Estimates from a network trained on simulations for materials that may not exist:

## amorphous 76.4Nb2O5-18.2ZrO2-5.5Al2O3 (mol%)
ML-r²SCAN results
remark: a learned potential made the glass
zero-frequency dielectric constant: 22